Values estimated by a neural network (not first-principles results)

* PbSnO3/Ba0.5Sr0.5Zr0.25Ti0.75O3 heterojunction, pseudomorphic on LaInO3(001): an ML model of a dielectric-dependent hybrid + spin-orbit coupling (remark: this method failed a lab check) electron barrier from the first layer into the second 0.0 eV